Rough figures, taken from calculations and perturbed at random

polar orthorhombic HfO2, Al at a Hf site next to substitutional Al on the Hf sublattice
functional: approximate HSE06
remark: the host may rearrange around Al_Hf–Al_Hf(0)
thermodynamic 0/-2 level above the valence band: 1.48 eV